Estimated by a model fitted to DFT

Formula, Case, Method, Pair binding energy (Mg_Hf(-2) + O_i(0) → Mg_Hf–O_i(-2)) [eV]
ferroelectric orthorhombic HfO2, Mg atom occupying a Hf site next to an O_i interstitial, ML-estimated HSE06, 0.54